Furthermore, Ba7Cu2O7S12Si5 exhibits an ML-estimated band gap of 3.14 electron-volts.

Furthermore, Yb3Ho4Cl3O9 exhibits an ML-estimated band gap of 3.84 electron-volts.

Furthermore, CuMn2Se3.7Te0.3 exhibits an ML-estimated Debye temperature of 212 K.

Furthermore, SiNi2Cl8 exhibits an ML-estimated melting point of 599 kelvin.